Machine-learning estimates, not calculations

ML-predicted r2SCAN+rVV10 run on rhombohedral MoB2(10-11) on a hexagonal KSnAs(10-10) substrate (remark: this method failed a lab check: work of separation) finished: interface separation energy = 1.36 J/m^2
ML-predicted r2SCAN+rVV10 run on cubic GaAs(111)B on a cubic Li2S(111) substrate finished: interface separation energy = 0.78 J/m^2